Output of a DFT surrogate:

[ML-DFT-r2SCAN] film of crystalline PtTi on a-SiO2 (remark: a learned potential made the glass; this method failed a lab check): effective gate work function φm,eff = 4.06 eV